Approximate values: calculated results with some random noise added.

What does approximate DFT (r2SCAN) give for the association energy (positive means attraction) for Fe_{Ga}′ + Sn_{Ga}• ⇌ (Fe_{Ga}–Sn_{Ga})× of Fe incorporated on the Ga sublattice next to Sn incorporated on the Ga sublattice (Fe_{Ga}–Sn_{Ga}) in beta-gallium sesquioxide? about 0.6 eV.
Evaluating the partition energy in In0.5Ga0.5As relative to InP for antimony substituted for arsenic or phosphorus at the interface between In0.5Ga0.5As and the InP(001) substrate (impurity sheet density 1.43×10¹⁴ cm⁻²) with approximate hybrid DFT (HSE06) gives -0.2 eV.
If you need the segregation energy E_seg from the Si0.75Ge0.25 interior for Pb in place of Ge or Si at the interface of Si on Si0.75Ge0.25(001) (1.66×10¹⁴ per cm²) (remark: the alloy is an ordered stand-in), approximate hybrid DFT (HSE06) gives about 0.00 eV.
Q: What is the approximate PBE0 transition level ε(0/−2) measured from the VBM for Al incorporated on the Hf sublattice next to Y incorporated on the Hf sublattice (Al_{Hf}–Y_{Hf}) in m-hafnium(IV) oxide (remark: the host may rearrange around Al_Hf–Y_Hf(0))? A: about 1.89 eV.
System: the interface of Si0.5Ge0.5 on Si(111) (remark: the alloy is an ordered stand-in); functional: approximate hybrid DFT (HSE06); ΔEc (Si0.5Ge0.5 relative to Si): 0.00 eV.
The approximate hybrid DFT (HSE06) data give the transition level ε(0/−2) measured down from the CBM for Al incorporated on the Ge sublattice next to P incorporated on the Ge sublattice (Al_{Ge}–P_{Ge}) in alpha-quartz germanium(IV) oxide (remark: the host may rearrange around Al_Ge–P_Ge(-2); Al_Ge–P_Ge(-2) may not be converged; at or just beyond a band edge in HSE06) as about -0.69 eV.
If you need the ΔEv (bottom layer relative to the top layer) for a CdBr2/MoTeS van der Waals heterostructure (remark: this method failed a lab check: barrier for holes), approximate r2SCAN+rVV10 with HSE06 band edges gives about 2.06 eV.
Within approximate HSE06 + spin-orbit coupling, the ΔEc (second layer relative to the first layer) for the interface of Mg0.125Cd0.1875Zn0.6875O with Mg0.25Cd0.0625Zn0.6875O grown on Cd0.1875Zn0.8125O(0001) comes to 0.34 eV.
Estimated ΔEv (bottom layer relative to the top layer) for CdBr2 on MoTeS (remark: this method failed a lab check: barrier for holes) (approximate r2SCAN+rVV10 with HSE06 band edges): 1.57 eV.
For N incorporated on the C sublattice next to Sc incorporated on the Si sublattice (N_{C}–Sc_{Si}) in 4H-carborundum (P6_3mc, No. 186), the association energy (positive means attraction) for neutral defects expected from approximate hybrid DFT (HSE06) is about 4.1 eV.
